Machine-learning estimates, not calculations

* monoclinic HfO2 [P21/c], Ba_Hf-O_i pair: ML-estimated HSE06 fixed-charge binding energy for Ba_Hf(-2) + O_i(0) → Ba_Hf–O_i(-2) 0.97 eV
* wurtzite AlN [P63mc], 1NN complex of one Mo atom in place of a host Al atom with an extra Cr atom between lattice sites: ML-HSE06 (remark: shallow levels aren't counted) location of ε(+3/+2) above the valence band edge 1.24 eV
* wurtzite GaN [P63mc], S in place of one N atom next to a Ga vacancy: ML-estimated HSE06 (remark: shallow levels aren't counted) ε(0/-1) − E_V 1.5 eV
* θ-Al2O3, first-neighbour pair formed by the K_i defect and substitutional Y on the Al site: estimated HSE06 fixed-charge binding energy for Y_Al(0) + K_i(+1) → Y_Al–K_i(+1) 0.17 eV
* monoclinic ZrO2, interstitial F next to interstitial Fe: ML-HSE06 binding energy with the Fermi level at the host's own trapped hole's level 0.02 eV
* bixbyite In2O3, 1NN complex of As at a site normally held by O with an extra Na atom between lattice sites: surrogate HSE06 energy released by the reaction As_O(+1) + Na_i(+1) → As_O–Na_i(+2) -0.03 eV
* 4H-SiC, nearest-neighbour configuration of substitutional O on the C site and one Be atom in place of a host C atom: ML-HSE06 pair binding energy (Be_C(-2) + O_C(+1) → Be_C–O_C(-1)) 1.52 eV
* β-Ga2O3, W_Ga substitutional defect and one Cu atom in place of a host Ga atom side by side: surrogate HSE06 (remark: shallow levels aren't counted) energy of the +2/+1 transition above the valence band top 1.65 eV
* Si (silicon), substitutional Zn adjacent to a vanadium interstitial defect: ML-estimated HSE06 (remark: shallow levels aren't counted) (+1/0) charge transition level above the VBM 0.44 eV